Estimated by a model fitted to DFT

* 4H-SiC, F_Si-Ti_C complex: estimated HSE06 binding energy at E_F = the conduction band's bottom 3.44 eV
* 2H-WS2 (P63/mmc), Mg on W's site next to Mo on W's site: ML-estimated HSE06 binding energy, neutral complex from neutral partners 0.07 eV
* zincite (ZnO), As_Zn-Be_i pair: surrogate HSE06 pair binding energy for a Fermi level at the valence band's top -2.37 eV
* wurtzite GaN, extra, interstitial Cl atom paired with a Li atom at an interstitial site: ML-predicted HSE06 energy lowering upon pairing, Cl_i(+1) + Li_i(+1) → Cl_i–Li_i(+2) -0.06 eV